| Crystal | Functional | Remark | Predicted Tauc bandgap E_g [eV] |
|---|---|---|---|
| a-Ti0.84Ge0.16O1.505N0.33 | ML-r²SCAN with HSE06's shift | a learned potential made the glass; this method failed a lab check | 3.4 |